Approximate values: calculated results with some random noise added.

According to approximate r2SCAN, the metastable trap level Et − Ev (+/2+) for hafnium on the aluminum site neighboring nitrogen on the oxygen site in rhombohedral perovskite AlLaO3 equals about 0.20 eV.
[approximate HSE06] The metastable trap level Et − Ev (2+/3+) for carbon on the oxygen site neighboring calcium on the zirconium site in monoclinic O2Zr (P21/c) (remark: the host may rearrange around C_O–Ca_Zr(+2)) is about 2.0 eV.
The approximate r2SCAN prediction for the metastable trap level Et − Ev (-/0) of fluorine on the oxygen site neighboring sulfur on the oxygen site in alpha-quartz O2Si (P3221) is about 4.0 eV.
With the approximate r2SCAN functional, the metastable trap level Et − Ev (2+/3+) for the oxygen vacancy neighboring a hydrogen interstitial defect in bixbyite O3Sc2 works out to about 2.33 eV.
With exchange and correlation described by approximate HSE06, the metastable trap level Et − Ev (2-/-) for gallium on the titanium site neighboring magnesium on the titanium site in rutile O2Ti (P42/mnm) (remark: sensitive to the host's soft mode) is about 0.79 eV.
Within the approximate r2SCAN approximation, the metastable trap level Et − Ev (5-/4-) for tantalum on the hafnium site neighboring an oxygen self-interstitial in ordered Hf0.5Zr0.5O2 (Pc, an ordered alloy) (remark: the host may rearrange around Ta_Hf–O_i(-4); some electrons of Ta_Hf–O_i(-4) may be the host's own) takes the value 4.5 eV.
The approximate HSE06 result for the metastable trap level Et − Ev (2+/3+) of aluminum on the zirconium site neighboring chlorine on the oxygen site in monoclinic O2Zr (P21/c) is 0.11 eV.
For Si on Sc's site next to Si on Sc's site in cubic Sc2O3 (Ia-3), the metastable trap level Et − Ev (0/+) expected from approximate r2SCAN is 4.07 eV.
Next is carbon on the oxygen site neighboring gallium on the aluminum site in corundum (Al2O3), where approximate r2SCAN puts the metastable trap level Et − Ev (0/+) at 2.03 eV.
For a system consisting of germanium on the yttrium site neighboring nitrogen on the oxygen site in cubic O3Y2 (Ia-3), the approximate r2SCAN metastable trap level Et − Ev (+/2+) is about 1.21 eV.
The metastable trap level Et − Ev (2-/-) obtained with approximate HSE06 for magnesium on the hafnium site neighboring zirconium on the hafnium site in monoclinic HfO2 (P21/c) is 1.2 eV.
We report the approximate PBE0 metastable trap level Et − Ev (-/0) for Sr on Hf's site in HfO2 (Pca21) as 1.88 eV.
For the metastable trap level Et − Ev (2+/3+) of lithium on the zinc site neighboring nitrogen on the oxygen site in GaInO4Zn (P2/m, an ordered alloy), approximate r2SCAN yields 0.10 eV.
